Learned estimates of DFT results for real and hypothetical materials (not calculations)

Ag2Ga2O3S (No. 5), at a temperature of 300 K / ML-r²SCAN+rVV10 / tunnelling percent of conductivity 27.7
Ga2SbAs (No. 115), at a temperature of 300 K / ML-r²SCAN+rVV10 / tunnelling percent of conductivity 0.3
Sc3PSe3S (No. 8), at a temperature of 300 K / ML-r²SCAN / tunnelling percent of conductivity 5.6
hexagonal K2MnF6, at a temperature of 300 K / ML-r²SCAN+U / tunnelling percent of conductivity 27.5
CsAgGeO2 (No. 1), at a temperature of 300 K / ML-r²SCAN+rVV10 / tunnelling percent of conductivity 19.6
Ti2NiRuSb2 (I-42d), at 300 K / ML-r²SCAN / tunnelling percent of conductivity 1.4
Ce3CoSnS7 (No. 173), at a temperature of 300 K / ML-r²SCAN / tunnelling percent of conductivity 22.3
Rb2P2Se6 (No. 71), at a temperature of 300 K / ML-r²SCAN+rVV10 / tunnelling percent of conductivity 18.3
Y4N2Te3 (No. 52), at a temperature of 300 K / ML-r²SCAN+rVV10 / tunnelling percent of conductivity 10.6
CoMnWO6 (No. 102), at a temperature of 300 K / ML-r²SCAN+U / tunnelling percent of conductivity 3.2
Gd9Am3Nb4O28 (No. 123), at a temperature of 300 K / ML-r²SCAN / tunnelling percent of conductivity 15.5
InGeTe3 (No. 148), at a temperature of 300 K / ML-r²SCAN+rVV10 / tunnelling percent of conductivity 5.6